- triclinic Ru$_4$Ga$_6$AlBa$_2$O$_{27}$ in P1, #1, at T = 300 K: ML-r²SCAN κ$_{lat}$ without phonon-isotope scattering 2.27 W/mK
- tetragonal Co$_2$Cs$_5$S$_4$Cl in I4mm, #107, at T = 300 K: ML-r²SCAN κ$_{lat}$ without phonon-isotope scattering 0.59 W/mK
- ZnBeTe2 in I-42d, temperature: 300: ML-r2SCAN+rVV10 average lattice thermal conductivity κ$_L$ at 300 K without isotope scattering (Boltzmann transport equation, r2SCAN) 19.0 W/mK
- orthorhombic NbCoBa$_4$O$_8$ in Cmmm, #65, at T = 300 K: ML-r2SCAN+U κ$_{lat}$ without phonon-isotope scattering 5.0 W/mK